A fitted model's guesses for materials that may not exist (not simulated directly):

ML-RPBE run on tetragonal GaPd6Y(201) surface (P4/mmm, no. 123) finished: DFT-RPBE CO adsorption energy = -1.60 eV
ML-RPBE run on monoclinic SnAu9(31-1) surface (C2/m, no. 12) finished: DFT-RPBE CO adsorption energy = -0.15 eV
ML-r²SCAN run on tetragonal gadolinium(III) arsenate(112) surface (I4_1/amd, no. 141) finished: r2SCAN-calculated hydrogen adsorption energy ΔE_H = 0.23 eV
ML-RPBE run on Sc5Bi4Te (I4/m), (110) surface finished: DFT-RPBE adsorption energy E_ads of C = 3.37 eV
ML-RPBE run on orthorhombic Ta3CsO8(001) surface (Pnma, no. 62) finished: DFT-RPBE adsorption energy E_ads of H = 1.12 eV
an ML model of the study of adsorption in HSE06+D4 (starting from r2SCAN's structures) run on cubic Ba3GeN(100) surface (Pm-3m, no. 221) finished: O adsorption energy (HSE06+D4) = -1.35 eV
ML-RPBE run on trigonal Zn2Au2Mg(01-11) surface (P-3m1, no. 164) finished: DFT-RPBE adsorption energy E_ads of H = 0.27 eV
ML-r²SCAN run on orthorhombic Mn6UGe6(011) surface (Immm, no. 71) finished: energy of adsorption of CO (r²SCAN meta-GGA) = -1.54 eV
an ML model of the study of adsorption in HSE06 (starting from r2SCAN's structures) run on Rh2MnSn (Fm-3m), (110) surface finished: HSE06 adsorption energy of OH = 0.01 eV
ML-RPBE run on tetragonal ordered Hg0.5Cd0.5Te(110) surface (P-4m2, no. 115) finished: DFT-RPBE adsorption energy E_ads of N = 2.65 eV
an ML model of the study of adsorption in HSE06 (starting from r2SCAN's structures) run on orthorhombic Zr9Te2(010) surface (Pbam, no. 55) finished: hybrid-DFT (HSE06) adsorption energy for *H = -1.29 eV
an ML model of the study of adsorption in HSE06+D4 (starting from r2SCAN's structures) run on CaMg2N2 (P-3m1), (0001) surface finished: H adsorption energy (HSE06+D4) = 0.04 eV
ML-RPBE run on orthorhombic Al8Ag3Lu3(001) surface (Immm, no. 71) finished: DFT-RPBE adsorption energy E_ads of H = -0.29 eV
an ML model of the study of adsorption in HSE06+D4 (starting from r2SCAN's structures) run on tetragonal Fe4ZrAs2(110) surface (P4_2/mnm, no. 136) finished: adsorption energy E_ads of CO calculated using HSE06 with the D4 dispersion correction = -2.05 eV
ML-RPBE run on orthorhombic Sc4As3Se(010) surface (Cmmm, no. 65) finished: DFT-RPBE adsorption energy E_ads of O = 0.01 eV
an ML model of the study of adsorption in HSE06+D4 (starting from r2SCAN's structures) run on orthorhombic Sn5Ag(111) surface (Cmmm, no. 65) finished: O adsorption energy (HSE06+D4) = 0.84 eV
an ML model of the study of adsorption in HSE06+D4 (starting from r2SCAN's structures) run on WPd2La (P4/mmm), (111) surface finished: adsorption energy E_ads of CH3 calculated using HSE06 with the D4 dispersion correction = 0.04 eV
an ML model of the study of adsorption in HSE06 (starting from r2SCAN+rVV10's structures) run on Li2HfMoO6 (Pc), (210) surface finished: HSE06 adsorption energy of CO = -0.68 eV
ML-r²SCAN run on rhombohedral rhodium monosilicide(01-12) surface (R3m, no. 160) finished: energy of adsorption of NH3 (r²SCAN meta-GGA) = -1.09 eV
an ML model of the study of adsorption in HSE06 (starting from r2SCAN's structures) run on orthorhombic tricalcium borate(101) surface (Pnnm, no. 58) finished: hybrid-DFT (HSE06) adsorption energy for *H = 1.39 eV
ML-RPBE run on Gd2Co7-type Co7Th2(0001) surface finished: DFT-RPBE adsorption energy E_ads of N = -1.17 eV
an ML model of the study of adsorption in HSE06+D4 (starting from r2SCAN's structures) run on KTi7Ni9Ru3Zn4GeAs15 (Pmm2), (001) surface finished: O adsorption energy (HSE06+D4) = 1.23 eV
an ML model of the study of adsorption in HSE06 (starting from r2SCAN's structures) run on tetragonal ReHo2C2(001) surface (P4_2/mnm, no. 136) finished: hybrid-DFT (HSE06) adsorption energy for *S = -3.18 eV
ML-RPBE run on LaSn3 (Pm-3m), (111) surface finished: DFT-RPBE CO adsorption energy = -0.42 eV
ML-RPBE run on orthorhombic AlGa2La8(110) surface (Ibam, no. 72) finished: DFT-RPBE adsorption energy E_ads of C = 1.38 eV
an ML model of the study of adsorption in HSE06+D4 (starting from r2SCAN's structures) run on tetragonal Zn5IrSc(001) surface (P4/mmm, no. 123) finished: Cl adsorption energy (HSE06+D4) = -1.74 eV
an ML model of the study of adsorption in HSE06 (starting from r2SCAN's structures) run on triclinic NaAcS2O8(001) surface (P-1, no. 2) finished: HSE06 adsorption energy of H2O = -0.80 eV
ML-RPBE run on ScP (Fm-3m), (100) surface finished: DFT-RPBE adsorption energy E_ads of N = 0.92 eV
ML-RPBE run on orthorhombic ZnAuSi(101) surface (Pnma, no. 62) finished: DFT-RPBE adsorption energy E_ads of H = -0.06 eV
ML-RPBE run on tetragonal CdCo2NbP3(111) surface (P4/nmm, no. 129) finished: DFT-RPBE adsorption energy E_ads of H = -0.29 eV
ML-r²SCAN run on monoclinic Hf2Si2N3(31-1) surface (C2/m, no. 12) finished: energy of adsorption of NH3 (r²SCAN meta-GGA) = -1.18 eV
ML-BEEF-vdW, on RPBE's structures run on cubic CoPd6Sc(210) surface (Fm-3m, no. 225) finished: ΔE_CH3* (BEEF-vdW) = 0.59 eV